Estimates from a network trained on simulations for possibly hypothetical materials (not simulated directly):

the Hf-Ta-Mn-V compound Hf$_5$Ta$_{10}$Mn$_3$V$_2$ in Cc, No. 9 was studied in ML-r2SCAN, where its net magnetization equals 0.006 T.

Within ML-r2SCAN, the Pr-Co-Ga compound Pr$_3$Co$_3$Ga in Cmcm, No. 63 (remark: 4f moments left out) is found to have a net magnetization of 0.006 T.